Machine-learning estimates (not first-principles results)

ML-r2SCAN+rVV10 predicts that ZrInSb2 (C2221) has a formation energy of -0.46 eV/atom.
ML-r²SCAN gives NaYZrH<sub>6</sub>Ir<sub>2</sub> (I4/mmm) a predicted band gap of 0.00 eV.